compound & space group & functional & average electron effective mass [mₑ] \\
\hline
C$_{7}$H$_{7}$ClCuNO & P2$_{1}$/c, No. 14 & ML-r2SCAN+rVV10 & 5.5 \\
BaPuCl$_{6}$ & R$\bar{3}$, No. 148 & ML-r2SCAN+U & 25.0 \\
ZnNiSiO$_{4}$ & Cmcm, No. 63 & ML-r2SCAN+U & 0.44 \\
GaSeF & R3m & ML-r2SCAN+rVV10 & 0.272 \\
NaS2 & I-42d & ML-DFT (r2SCAN) & 3.1 \\
BaFeCrO6 & P1 & ML-r2SCAN+U & 10.4 \\
NaAgPbCl4 & Imma & ML-r2SCAN+rVV10 & 0.78 \\
Tl$_{2}$CeScS$_{4}$ & P2/m, No. 10 & ML-r2SCAN+rVV10 & 1.31 \\
magnesium tantalate (MgTa$_{2}$O$_{6}$) & Pm$\bar{3}$, No. 200 & ML-r2SCAN+rVV10 & 0.77 \\
Fr$_{2}$LiSbBr$_{6}$ & Fm$\bar{3}$m, No. 225 & ML-r2SCAN+rVV10 & 0.49 \\
AuSc$_{3}$O$_{6}$ & P$\bar{1}$, No. 2 & ML-DFT (r2SCAN) & 2.14 \\
H7C14S2F7 & P42/m & ML-r2SCAN+rVV10 & 3.6 \\
La$_{6}$Sn$_{2}$C$_{4}$S$_{21}$ & Fdd2, No. 43 & ML-HSE06 with spin-orbit coupling where it matters, over all directions & 2.37 \\
Fr$_{4}$MnFe$_{2}$Pd$_{2}$Cl$_{18}$ & Cm, No. 8 & ML-r2SCAN+U+rVV10 & 3.1 \\
LiGdTe$_{2}$ & R$\bar{3}$m, No. 166 & ML-DFT (r2SCAN) & 0.48 \\
FePdF$_{5}$ & C2/c, No. 15 & ML-r2SCAN+U & 4.1 \\
Cs$_{2}$SnAs$_{2}$ & Pmmn, No. 59 & ML-r2SCAN+rVV10 & 0.60 \\
Fr$_{2}$NaCeCl$_{6}$ & Fm$\bar{3}$m, No. 225 & ML-r2SCAN+U & 34 \\
Rb$_{4}$Zr$_{3}$Te$_{16}$ & P$\bar{1}$, No. 2 & ML-r2SCAN+rVV10 & 1.45 \\
HfAl2CuAu5Se8 & Pm & ML-r2SCAN+rVV10 & 0.44 \\
C30H30O4 & P-1 & ML-r2SCAN+rVV10 & 6.3 \\
BaCu2SnTe4 & Ama2 & ML-r2SCAN+rVV10 & 0.40 \\
Al3BiTe3 & Cmc21, orthorhombic & ML-r2SCAN+rVV10 & 0.37 \\
Ga$_{2}$Si$_{4}$O$_{11}$ & P$\bar{1}$, No. 2 & ML-r2SCAN+rVV10 & 0.54 \\
ScMoO$_{4}$F & C2/m, No. 12 & ML-DFT (r2SCAN) & 1.70 \\
CuMg$_{14}$AlO$_{16}$ & P4/mmm, No. 123 & ML-DFT (r2SCAN) & 0.39 \\
Sb4H24Ru8C4S3N2 & P-1 & ML-r2SCAN+rVV10 & 1.61 \\
Fe$_{6}$TeO$_{12}$ & R$\bar{3}$, No. 148 & ML-DFT (r2SCAN) & 8.3 \\
CuPtTeO6 & C2/c & ML-DFT (r2SCAN) & 4.9 \\
C$_{2}$H$_{9}$GeNO & Pnma, No. 62 & ML-r2SCAN+rVV10 & 0.88 \\
Cs$_{10}$SbPS$_{2}$ & Immm, No. 71 & ML-r2SCAN+rVV10 & 0.36 \\
TlAg2RhBr6 & R-3 & ML-r2SCAN+rVV10 & 1.17 \\